These calculated values have been blurred a little, so none is exact.

For a system consisting of HfGa3 on diamond(001) (remark: this method failed its lab check), the approximate r2SCAN with HSE06 band edges EF − Ev at the interface is 2.25 eV.
The approximate r2SCAN+rVV10 with HSE06 band edges data give the conduction band lineup (top layer measured from the bottom layer) for CF on WSi2N4 as about -0.9 eV.
Our approximate DFT-HSE06 estimate of the metastable (−/0) thermodynamic transition level above the valence band edge for a pair made of Al-site Si and Al-site Y (Si_Al–Y_Al) in corundum (Al2O3) is about 6.08 eV.
For the three-dimensional migration energy for migration of the Sb interstitial in C1 Si1 (F-43m, no. 216, 3C, q=+3) (remark: r2SCAN's barrier changed by -0.59 eV from the smaller supercell to the larger, so it may not be converged in the cell's size; In r2SCAN a form with the displaced host atom further from the guest, or the host further rearranged, lies up to 0.5 eV below the lowest compact form), the approximate DFT-r2SCAN value is about 4.05 eV.
This section concerns a F interstitial (F_i) in Ga1 N1 (remark: F_i can rearrange into a lower defect), whose (−/+) thermodynamic transition level below the conduction band edge in approximate DFT-HSE06 is 2.62 eV.
Approximate DFT-HSE06 | Ga on Mg's site next to Li on Mg's site in MgO (Fm-3m) | (2−/0) thermodynamic transition level below the conduction band edge | about 0.4 eV
Approximate DFT-HSE06 | a pair made of C on a lattice site and N on a lattice site (C_Si–N_Si) in Si | pair binding energy (neutral pair from neutral constituents, > 0 is attractive) | about 0.5 eV
What does approximate DFT-r2SCAN give for the (5−/3−) thermodynamic transition level above the valence band edge of a pair made of Si-site C and Si-site P (C_Si–P_Si) in beta-Si3N4 (P6_3/m, no. 176) (remark: C_Si–P_Si(-5) can rearrange into a lower defect; C_Si–P_Si(-5) has rearranged away from the named sites; the host may rearrange around C_Si–P_Si(-5); C_Si–P_Si(-5) may not be converged; some electrons of C_Si–P_Si(-5) may be the host's own)? 4.84 eV.
The short answer is that the approximate DFT-r2SCAN upper limit of the migration energy for three-dimensional diffusion for Pd migration by the interstitial mechanism in AlN (P63mc, wurtzite, charge 0) is about 2.39 eV.
For the (+/2+) thermodynamic transition level above the valence band edge for C on N's site next to a vacancy of O in Si2N2O (Cmc21), the approximate DFT-r2SCAN value is 0.16 eV.
Method: approximate DFT-r2SCAN; property: segregation energy from bulk Ge; structure: interstitial Cu at the Ge/Si(110) interface (0.8×10¹⁴ cm⁻²) (remark: another sort of site lies lower); value: about -0.3 eV.
Based on approximate DFT-HSE06, the pair binding energy (neutral pair from neutral constituents, > 0 is attractive) for a pair made of Si-site Ge and N-site O (Ge_Si–O_N) in beta-Si3N4 (remark: the host may rearrange around O_N(0)) is estimated at about 0.70 eV.
We consider tetragonal silver orthosilicate (101) deposited on hexagonal SrCuAs(11-20), for which the approximate r2SCAN+rVV10 with HSE06 band edges conduction band lineup (film measured from the substrate) is -0.15 eV.
Here the pair binding energy (neutral pair from neutral constituents, > 0 is attractive) for a pair made of Si-site Al and C-site Cl (Al_Si–Cl_C) in 4H-SiC is given by approximate DFT-HSE06 as about 3.07 eV.
Approximate DFT-r2SCAN | Mg in place of Ga or In at the interface of In0.5Ga0.5P on GaAs(001) (1.56×10¹⁴ per cm²) | partitioning energy (bulk In0.5Ga0.5P minus bulk GaAs) | about 0.0 eV
For crystalline NiRh on amorphous HfO2 with 2 O/nm² between them (remark: a learned potential made the glass), the unrelaxed Wad expected from approximate DFT-r2SCAN is 1.19 J/m2.
